# Properties predicted by machine learning for known or invented materials (not simulated directly)

Au(111) deposited on Ti2N(110) | ML-r2SCAN+rVV10 (remark: this method failed a lab check) | work of separation: 3.4 J/m²
amorphous Se67La23Al10 oxynitride with 21% N | an ML model of a learned potential | density: 4.4 g/cm³